{"formula": "Ag3Si4Sr2Zn", "sg": "P-4m2", "xc": "ML-r²SCAN", "ρ_0λ product [×10⁻¹⁶ Ω m²]": 16}
{"formula": "Ba3Fe4H6O15Tl3", "sg": "R-3c", "xc": "ML-HSE06", "below-bandgap Fresnel reflectance": 0.13}